ML estimates

According to ML-r²SCAN, MnNi9Cu2 [No. 123] has a plasma frequency of 5.56 eV.

At the ML-r²SCAN level, HfMgPtCu [No. 99] shows a plasma frequency of 5.29 eV.

At the ML-r²SCAN level, LaRh2Pt [No. 166] shows a plasma frequency of 2.98 eV.

According to ML-r²SCAN, V8Si2Mo3As2N5 [No. 187] has a plasma frequency of 2.63 eV.

According to ML-r²SCAN, Ac6Pa2In5Hg3Pt4 [No. 1] has a plasma frequency of 1.78 eV.

According to ML-r²SCAN, ScTh2 [No. 194] has a plasma frequency of 3.53 eV.

At the ML-r²SCAN level, CoRuP4 [P2/m] shows a plasma frequency of 2.52 eV.

At the ML-r²SCAN level, ZrScZnSn2Pd7 [No. 99] shows a plasma frequency of 4.01 eV.

According to ML-r²SCAN+rVV10, In2Cr3Se6 [No. 164] has a plasma frequency of 2.15 eV.

According to ML-r²SCAN+rVV10, CaBiRh2Si2 [No. 164] has a plasma frequency of 5.15 eV.

According to ML-r²SCAN+rVV10, Fe4CBiSb [No. 63] has a plasma frequency of 2.21 eV.

At the ML-r²SCAN level, La2YPd3Au6 [No. 15] shows a plasma frequency of 3.36 eV.